| compound | symmetry | case | method | result |
|---|---|---|---|---|
| CuSc3O6 | #2 | temperature: 300 | ML-r²SCAN | mean κ_lat at 300 K with no phonon–isotope scattering (r2SCAN phonon BTE) 9.2 W/m-K |
| Cd2CuPt3Br6F11 | #63 | at T = 300 K | ML-r²SCAN | lattice thermal conductivity κ_l in the absence of isotopic disorder 1.20 W/m-K |
| ScAsO4 | #109 | - | ML-r²SCAN | mean κ_lat at 300 K with no phonon–isotope scattering (r2SCAN phonon BTE) 7.7 W/m-K |
| Ca2GaGeN | #11 | - | ML-r2SCAN+rVV10 | mean κ_lat at 300 K with no phonon–isotope scattering (r2SCAN phonon BTE) 4.2 W/m-K |
| Bi4Ta2Se11 | #2 | at T = 300 K | ML-r²SCAN | lattice thermal conductivity κ_l in the absence of isotopic disorder 0.67 W/m-K |
| BaLaMgMnInSe6 | #1 | at T = 300 K | ML-r²SCAN | lattice thermal conductivity κ_l in the absence of isotopic disorder 0.69 W/m-K |
| Ag2MgGeTe4 | I-4 | - | ML-r²SCAN | mean κ_lat at 300 K with no phonon–isotope scattering (r2SCAN phonon BTE) 0.99 W/m-K |
| AcLa2Cu3O9 | #14 | at T = 300 K | ML-r²SCAN | lattice thermal conductivity κ_l in the absence of isotopic disorder 3.8 W/m-K |
| C14H10N2O5Zn | #13 | - | ML-r²SCAN | mean κ_lat at 300 K with no phonon–isotope scattering (r2SCAN phonon BTE) 1.84 W/m-K |
| MnSi2B2O8 | #14 | at T = 300 K | ML-r2SCAN+U | lattice thermal conductivity κ_l in the absence of isotopic disorder 7.3 W/m-K |
| Ca3TaF11 | #2 | - | ML-r²SCAN | mean κ_lat at 300 K with no phonon–isotope scattering (r2SCAN phonon BTE) 1.41 W/m-K |
| MnCd2Se2Te | #36 | - | ML-r²SCAN | mean κ_lat at 300 K with no phonon–isotope scattering (r2SCAN phonon BTE) 3.4 W/m-K |